Neural-network predictions for real and hypothetical materials

Formula; Space group; Case; Functional; Remark; Result
Gd5Si3 in contact with β-Ga2O3(100); -; -; ML-r2SCAN with HSE06 band edges; "this method failed a lab check; 4f levels left out"; electron barrier 0.06 eV
amorphous Si59Sn19Zr22; -; -; ML-r2SCAN with HSE06's shift; "a learned potential made the glass; this method failed a lab check"; predicted Tauc gap 1.54 eV
Ga0.7Sn0.3O1.2N0.3 on top of 4H-SiC; -; -; ML-r2SCAN with hybrid band edges; "a learned potential made the glass; this method failed a lab check"; electron barrier -1.63 eV
PdIn in contact with AlSb(001); -; -; ML-r2SCAN; -; interface energy 0.44 J/m²
DyNi2As8Pd2; C2/m, monoclinic; -; ML-r2SCAN; -; bulk modulus 107 GPa
F-43m CdTe(111)A on Pna21 BeSiN2(100); -; -; ML-r2SCAN+rVV10 with HSE06 band edges; -; valence offset (film less substrate) 1.82 eV
OsSeS; R-3m; -; ML-r2SCAN+rVV10; -; energy of formation -0.25 eV per atom
N3Ir; R-3m; -; ML-r2SCAN; -; predicted band gap 0.00 eV
ScPd in contact with 4H-SiC(000-1); -; -; ML-r2SCAN; -; interface energy 1.47 J/m²
Ba10GaGe; I4_1md, tetragonal; -; ML-r2SCAN; -; predicted band gap 0.00 eV
BL Ti2SbTe2; -; -; ML-r2SCAN+rVV10; this method failed a lab check; work of separation 0.382 J/m²
Ca2TiON2; P21; carriers: holes; ML-HSE06 with spin-orbit coupling where it matters, averaged at 300 K, over all directions; -; mean hole mass in HSE06 2.18 mₑ
PdSn3O8; Immm; (001) surface; ML-r2SCAN; -; ionization potential 7.30 eV
TiNiGe; P4/nmm, tetragonal; -; ML-r2SCAN; -; mean linear thermal expansion at 300 K 9.9 ppm/K
orthorhombic Cu3Sn(100)/cubic La2Hf2O7(110) stack; -; -; ML-r2SCAN+rVV10 with HSE06 band edges; this method failed a lab check; electron barrier 2.53 eV
AgTeO4; P2_1/c, monoclinic; -; ML-HSE06; -; predicted band gap 1.56 eV